Machine-learning estimates, not calculations

According to estimated r2SCAN+rVV10, Fm-3m Cu(111) on P-3m1 Ge2Sb2Te5(0001) (remark: this method failed a lab check: work of separation) has a work of interfacial separation of 1.07 J/m2.